Machine-learned estimates follow: all values approximate what the named method would give, and none is a calculation or measurement. Some random noise has been added.

For Au on Zr's site next to interstitial Mn in ZrSiO4 (I41/amd), surrogate HSE06 gives the Eb for neutral pair from neutral constituents (isolated defects minus complex) as 5.2 eV.
Q: What is the surrogate HSE06 Eb (> 0 is attractive) for neutral pair from neutral constituents for antimony substituting for titanium next to strontium substituting for titanium in anatase titanium dioxide (I4_1/amd)? A: about 3.5 eV.
At the surrogate r²SCAN+rVV10 level, the relaxed interfacial work of separation for the indium(101)/zircon-type hafnium silicate (101) interface with C at an areal density of 8.0 nm^-2 (remark: this method failed a lab check: a work of adhesion's change between two substrates) is 0.8 J/m².
Surrogate HSE06 | La on Ga's site next to interstitial Na in wurtzite GaN (P63mc) | binding energy (positive if bound) for neutral defects | 0.65 eV
Surrogate r2SCAN predicts the segregation energy (energy change on moving the dopant from inside the semiconductor to its most stable interface site) for aluminum (fcc) on SiGe(110) with an extra Fe atom between lattice sites at the interface (remark: an idealized interface) to be -2.1 eV.
With the surrogate r2SCAN functional, the relaxed film-substrate work of separation for the molybdenum(110)-on-Mo-ended CuAl2-type dimolybdenum boride (001) interface carrying a sheet density of 1.1e15 Mg atoms per cm² (remark: not checked against measurements) works out to 2.7 J/m².
The surrogate r²SCAN+rVV10 number for the relaxed work of separation (cost per unit area of detaching the film, with the impurity on the more favourable face) of the cadmium(0001)/FeSi-type rhodium silicide (001) interface with 0.80 ML of H (remark: this method has passed no lab check, and failed one on pairs that react) is about 0.8 J/m².
Note that the surrogate r2SCAN relaxed work of separation (impurity left on the energetically preferred surface) for an interface holding 13.8 Mn atoms per square nanometre between platinum(111) and scheelite-type strontium molybdate (001) (remark: not checked against measurements) is 1.4 J/m².
For a S(i)-As(Y) pair in cubic Y2O3 (#206), surrogate HSE06 gives the binding energy of the complex (energy cost of separating the pair) for neutral defects as 4.5 eV.
The short answer is that the surrogate HSE06 binding energy (positive means attraction) for neutral defects for Bi on Ge's site next to Cd on Ge's site in rutile GeO2 (P42/mnm) is about 3.3 eV.
